A fitted model's guesses for real and hypothetical materials (not first-principles results):

ML-r2SCAN gives Pb3VO6 in R-3 a maximum phonon frequency of 783 1/cm.
ML-r²SCAN+rVV10 gives Sn4Te3Se in Pm a maximum phonon frequency of 165 1/cm.
ML-r2SCAN predicts that Rb2Cr2O7 in R3m has a maximum phonon frequency of 1052 1/cm.
ML-r²SCAN+U predicts that CaTi(BiO$_3$)$_2$ in P$\bar{1}$ has a maximum phonon frequency of 765 1/cm.
ML-r2SCAN gives CaBi$_2$F$_8$ in P4/mcc a maximum phonon frequency of 477 1/cm.
ML-r2SCAN predicts that CoSbSe$_3$ in Pnma has a maximum phonon frequency of 285 1/cm.
ML-r2SCAN predicts that YMgAlGeO$_6$ in C2 has a maximum phonon frequency of 855 1/cm.
ML-r²SCAN+U gives Ca$_5$Mo$_3$O$_{12}$F in P2$_1$ a maximum phonon frequency of 831 1/cm.
ML-r²SCAN+rVV10 predicts that SrGeSe$_2$ in Pnma has a maximum phonon frequency of 251 1/cm.
ML-r2SCAN gives BeGaBiS$_4$ in I$\bar{4}$ a maximum phonon frequency of 559 1/cm.
ML-r2SCAN gives AlLuLaBTe2O12 in Cc, no. 9 a maximum phonon frequency of 1164 1/cm.
ML-r2SCAN predicts that Ga2PdO5 in Pnma has a maximum phonon frequency of 802 1/cm.
ML-r²SCAN+rVV10 gives Cs$_2$Hg$_2$PdCl$_8$ in C2/m a maximum phonon frequency of 355 1/cm.
ML-r²SCAN+rVV10 predicts that Ca$_4$Sb$_2$Se in I$\bar{4}$2d has a maximum phonon frequency of 237 1/cm.
ML-r²SCAN+U predicts that Ti4Fe4MoS3O24 in C2/m has a maximum phonon frequency of 1160 1/cm.
ML-r2SCAN gives Ag2Pb3O7 in P21/m a maximum phonon frequency of 623 1/cm.
ML-r²SCAN+rVV10 predicts that Na2Se in Fm-3m has a maximum phonon frequency of 232 1/cm.
ML-r2SCAN predicts that SrMgSbAsO4F4 in Cc has a maximum phonon frequency of 865 1/cm.
ML-r2SCAN gives BaAlF5 in C2/c a maximum phonon frequency of 737 1/cm.
ML-r2SCAN gives Li$_3$RhN$_2$ in Ibam a maximum phonon frequency of 750 1/cm.
ML-r²SCAN+rVV10 predicts that AgCd2AlTe4 in I-42m has a maximum phonon frequency of 320 1/cm.
ML-r2SCAN predicts that TcIr$_3$B in Pm$\bar{3}$m has a maximum phonon frequency of 722 1/cm.
ML-r²SCAN+U gives Mn$_2$V$_6$ZnSn$_3$O$_{24}$ in C2/c a maximum phonon frequency of 995 1/cm.
ML-r2SCAN gives double perovskite Gd$_2$MgTiO$_6$ a maximum phonon frequency of 718 1/cm.
ML-r²SCAN+rVV10 gives AsTe$_2$ in C2/m a maximum phonon frequency of 206 1/cm.
ML-r2SCAN gives Cu$_2$In$_2$TiS$_4$ in P4$_2$/mcm a maximum phonon frequency of 446 1/cm.
ML-r2SCAN predicts that Ba$_5$Ti$_2$V$_6$O$_{24}$ in P$\bar{1}$ has a maximum phonon frequency of 996 1/cm.
ML-r²SCAN+rVV10 predicts that K$_2$Re$_3$Se$_6$ in C2/c has a maximum phonon frequency of 292 1/cm.
ML-r²SCAN+rVV10 gives ordered Ge$_{1.5}$Si$_{0.5}$Te$_3$ in R$\bar{3}$ a maximum phonon frequency of 377 1/cm.
ML-r²SCAN+U gives BaCa$_4$V$_2$Ni$_2$Sb$_2$O$_{14}$ in P$\bar{1}$ a maximum phonon frequency of 742 1/cm.
ML-r2SCAN predicts that NdBi$_2$O$_4$I in P4/mmm has a maximum phonon frequency of 542 1/cm.
ML-r2SCAN predicts that ordered Hf$_{0.75}$Ti$_{0.25}$O$_2$ in I$\bar{4}$2m has a maximum phonon frequency of 806 1/cm.